Output of a DFT surrogate.

formula; symmetry; system; method; remark; result
BeTiO3; R-3; -; ML-r2SCANh; -; static dielectric constant 22
HgHF₃; P2₁/c; Hg self-interstitial; ML-r2SCAN with HSE06 band edges; further charges may be stable; transition level above valence band (+1/0) 3.1 eV